Within ML-r2SCAN+rVV10, a-C:H (42 at.% H, density 2.358 g/cm³) (remark: a learned potential made the glass) is found to have an energy of formation ΔEf of 0.2 eV per atom.
Within ML-r²SCAN, the (01-12) face of Al2NdGe2 (P-3m1, trigonal) is found to have a γ_surf of 0.8 J m-2.
Within ML-r2SCAN with HSE06's shift, amorphous germanium-arsenic-selenium (40 at.% Ge, 24 at.% As and 36 at.% Se) (remark: a learned potential made the glass; this method failed a lab check) is found to have an estimated Eg (Tauc) of 0.8 eV.
Within ML-r²SCAN, Sc4O (Cmce) (remark: without LO-TO splitting) is found to have a highest phonon wavenumber at q = 0 (without LO–TO splitting) of 399 cm⁻¹.
Within ML-r2SCAN+rVV10, IrBa6Te2Cl3 (Amm2, orthorhombic) is found to have a formation energy from the elements of -1.9 eV per atom.
C on O's site in InBO3 (R-3c) was studied in ML-HSE06 (remark: further charges may be stable), where its charge-state transition level (0/-1) referenced to the VBM equals 3.2 eV.
SnHoH (P-6m2, hexagonal) was studied in ML-r²SCAN, where its formation energy from the elements equals -0.7 eV per atom.
Within ML-r²SCAN, CoGe4Ni2 (Cmmm, orthorhombic) is found to have a formation energy from the elements of -0.1 eV per atom.
Within ML-r²SCAN, In2Cu4TiMg (P4/mmm, tetragonal) is found to have a shear elastic modulus of 48 GPa.
Within ML-r²SCAN, Al6Ti7 (R-3m, rhombohedral) is found to have a shear elastic modulus of 88 GPa.
an AlxGa1−xAs (x = 0.25)/Al0.4375Ga0.5625As0.75Sb0.25 heterostructure, (110) orientation, at the in-plane lattice constant of GaAs was studied in ML-HSE06 + spin-orbit coupling (remark: this method failed a lab check), where its band offset VBM(Al0.25Ga0.75As) − VBM(Al0.4375Ga0.5625As0.75Sb0.25) equals -0.3 eV.
Within ML-r2SCAN+rVV10, amorphous germanium-antimony-selenium (7 at.% Ge, 13 at.% Sb and 80 at.% Se) (remark: a learned potential made the glass) is found to have an E of 15 GPa.